A machine-learned model estimated all of the following values to approximate the stated functional; they are not calculations or measurements. Some random noise has been added.

Estimated pair binding strength (energy by which the neutral pair lies below its separate neutral constituents) for a single Ga atom replacing Ge adjacent to the Al interstitial in SiGe (ML-estimated HSE06): 1.67 eV.
System: a vacant site bordered by one Mg and one Zn in substitutional positions in silicon; functional: ML-estimated HSE06; total binding energy (neutral cluster relative to all its separate neutral parts, positive if bound): 4.0 eV.
Question: For Ag on the Ge sublattice and substitutional Nb on the Ge site on neighbouring sites in Ge, what is the defect binding energy (pair and separate parts all uncharged, positive means bound) in ML-estimated HSE06? Answer: 1.5 eV.
Modelling Ir(111) on delafossite-type PtCoO2(01-12) with a sheet density of 1.3e15 Zr atoms per cm² between them (remark: this method has passed no lab check, and failed one on pairs that react) with ML-estimated r2SCAN+rVV10, one finds that the interfacial work of separation is 3.6 J/m2.
If you need the neutral-state binding energy for the 1NN complex of one Al atom in an interstitial position with one Mn atom in place of a host Mg atom in rock-salt MgO, ML-estimated HSE06 gives 3.8 eV.
The relaxed separation work (lower of the values for leaving the impurity on the film or on the substrate) that ML-estimated r2SCAN assigns to an overlayer of Pd(111) on rutile-type OsO2(110) with 5.0 atoms/nm² of Cl at the buried interface (remark: not checked against measurements) is 0.5 J/m².
Here the pair binding energy for a defect pair in SiGe, ordered as zinc blende (the real alloy is random) with Al substituting for Si next to the Sr_Ge substitutional defect (remark: all defects neutral) is given by ML-estimated HSE06 as about 0.9 eV.
In this work, the relaxed separation work (lower of the values for leaving the impurity on the film or on the substrate) for Re(0001)/ZrO2(-111) (baddeleyite structure) with 4.5e14 C atoms per square centimetre between film and substrate (remark: not checked against measurements) at the ML-estimated r2SCAN level is 1.0 J/m².
For the Sn_Ge substitutional defect at the interface between amorphous Lu0.8Nb0.2O1.7 and Ge(001) (remark: an idealized interface; a learned potential made the glass), we find the ML-estimated r2SCAN segregation energy per atom (most stable interface position minus a position inside the semiconductor) to be -0.07 eV.
The value we adopt for the ML-estimated HSE06 binding energy (energy released when two neutral defects form a neutral pair) of the first-neighbour pair formed by Ge occupying one In site and an interstitial Cr atom in bixbyite In2O3 is about 0.4 eV.
For reference, the ML-estimated r2SCAN work of separation for Bi(0001) on La2O3(0001) (A-type sesquioxide structure) with 4.2 atoms of S per square nanometre between them (remark: not checked against measurements) is 0.2 J/m2.
